Every entry in this file is a machine-learned estimate of what the listed functional would return, not a calculated or measured result. Some random noise has been added.

The ML-predicted r2SCAN meta-GGA value of the film-substrate work of separation (including relaxation, with the impurity remaining on the surface where it is more stable) for the Al(001)/C40-structured TaSi2(11-21) interface after the addition of O at a coverage of 0.73 ML (remark: not checked against measurements) is 0.61 J m-2.
For Pb(111)/Ta-terminated 211 MAX-structured Ta2AlC(0001) with a sheet density of 6.8e14 Cl atoms per cm² between film and substrate (remark: this method has passed no lab check, and failed one on pairs that react), the ML-predicted r²SCAN+rVV10 work of separation is 0.49 J m-2.
Here the film-substrate work of separation (including relaxation, with the impurity remaining on the surface where it is more stable) for rutile-structured ZnF2(110) covered first with 1.1e15 atoms/cm² of Cl and then with CuAu(101) (remark: this method failed a lab check: a work of adhesion's change between two substrates) is given by ML-predicted r²SCAN+rVV10 as 0.4 J m-2.
The predicted interfacial work of separation for an interface holding F at 8.4 atoms per nm² between Zn(0001) and TiSi2(001) (C49 type) (remark: not checked against measurements), using ML-predicted r2SCAN meta-GGA, is 0.2 J m-2.
In this work, the work of separation (relaxed, with the impurity staying on whichever surface gives the lower energy) for the Ru(0001)/rock salt-structured MgO(110) junction incorporating B at an areal density of 10.4 nm^-2 (remark: not checked against measurements) at the ML-predicted r2SCAN meta-GGA level is about 3.0 J m-2.
In ML-predicted r2SCAN meta-GGA, the work of separation (relaxed separated slabs minus the joined interface, per unit area, with the impurity on its preferred side) associated with Au(111) on ZrO2(110) (polar orthorhombic hafnia type) with 11.4 atoms/nm² of Cl between them (remark: not checked against measurements) is 0.64 J m-2.
The ML-predicted r2SCAN meta-GGA prediction for the work of separation (relaxed separated slabs minus the joined interface, per unit area, with the impurity on its preferred side) of Cu(001) on sinoite-structured Si2N2O(010) with 1/2 ML of H where the two meet (remark: not checked against measurements) is 1.1 J m-2.
For the relaxed work of separation (cost per unit area of detaching the film, with the impurity on the more favourable face) of CoAl(110) deposited over Si at an areal density of 4.0 nm^-2 on TaN(10-10) (tungsten carbide type) (remark: this method has passed no lab check, and failed one on pairs that react), ML-predicted r²SCAN+rVV10 yields 1.26 J m-2.
Entry for a layer of Sc(0001) on a substrate of ζ-Fe2N-structured W2C(111) with Al at 8.8 atoms per nm² sandwiched between them (remark: this method has passed no lab check, and failed one on pairs that react): ML-predicted r²SCAN+rVV10 relaxed interfacial work of separation = about 3.7 J m-2.
The short answer is that the ML-predicted r²SCAN+rVV10 work of adhesion (energy per area to part the interface into relaxed surfaces, leaving the impurity where the energy is lower) for rhombohedral oxyfluoride-structured YOF(0001) coated with Cr(110), with 3.0e14 atoms/cm² of F at the boundary (remark: this method failed a lab check: a work of adhesion's change between two substrates) is 0.44 J m-2.
Within ML-predicted r2SCAN meta-GGA, the relaxed film-substrate work of separation for SiC(110) (zinc blende type) coated with Cd(0001), with a sheet density of 1.2e15 Mn atoms per cm² at the boundary (remark: not checked against measurements) comes to about 2.5 J m-2.
Estimated work of separation after relaxation for the W(110)/HfO2(001) (baddeleyite type) interface with Al at 6.3 atoms per nm² (remark: this method failed a lab check: a work of adhesion's change between two substrates) (ML-predicted r²SCAN+rVV10): about 1.9 J m-2.
As for the interface between Nb(110) and TiAl-terminated antiperovskite-structured Ti3AlC(111) containing S impurities at 7.2e14 cm⁻² (remark: this method has passed no lab check, and failed one on pairs that react), the relaxed separation work with ML-predicted r²SCAN+rVV10 comes out at 2.6 J m-2.
The predicted relaxed film-substrate work of separation for a film of TiN(001) on ζ-Fe2N-structured V2C(110) with O at 0.17 monolayer coverage at the interface (remark: not checked against measurements), using ML-predicted r2SCAN meta-GGA, is 1.6 J m-2.
In this work, the work of separation (relaxed separated slabs minus the joined interface, per unit area, with the impurity on its preferred side) for the interface between TiAl(101) and ZrO2(210) (polar orthorhombic hafnia type) containing Cl impurities at 2.6e14 cm⁻² (remark: not checked against measurements) at the ML-predicted r2SCAN meta-GGA level is 0.5 J m-2.
The table lists the ML-predicted r2SCAN meta-GGA relaxed separation work (lower of the values for leaving the impurity on the film or on the substrate) for Bi(0001) on Sc-terminated aluminium diboride-structured ScB2(0001) with N at a coverage of 2.00 ML where the two meet (remark: not checked against measurements) as 0.2 J m-2.
